Ca4Ni3O7 (space group P4_2/mmc); ML-r²SCAN+U; bulk elastic modulus: 137 GPa
U3NbC4 (space group Pm-3m), (110) surface; ML-r²SCAN+rVV10; E_vac − EF: 2.7 eV
LiUO3F(001) (space group Pnma), from the bulk band edges; ML-HSE06; VBM depth below vacuum: 8.3 eV
Sr2YMnO5 (space group P2_1/m); ML-r²SCAN+U; electron band mass: 2.1 m₀
Au5Sn–β-Ga2O3 (100) interface; ML-r²SCAN with HSE06 band edges (remark: this method failed a lab check); Schottky barrier height for electrons: 0.6 eV
Sc2ZnSn3Pd3 (space group C2), Zn_Sc–Sc_Zn double antisite, charge: 0; ML-r²SCAN; formation energy of a close antisite pair: 1.1 eV
BaTeF6 (space group C2/m); ML-HSE06; estimated band gap Eg: 5.4 eV
TeCo2Ga3 (space group Cmcm); ML-r²SCAN; bulk elastic modulus: 84 GPa
a-Ga0.37In0.3Sn0.21Hf0.12O1.67; ML-r²SCAN+rVV10 (remark: a learned potential made the glass); mass density ρm: 6.6 g/cm³
Zr3Ni (space group Pm-3n); ML-r²SCAN; intrinsic resistivity at 300 K: 97 μΩ·cm
LaIn6Pd3IrTe6 (space group R3); ML-r²SCAN; r2SCAN-BTE orientationally averaged lattice thermal conductivity at 300 K in the isotopically pure limit: 1.0 W m-1 K-1
BaZn2(AsO4)2 (space group P21/c), P on O's site, in the growth that favours it most; ML-r²SCAN with HSE06 band edges (remark: further charges may be stable); defect formation energy at mid-gap: 5.4 eV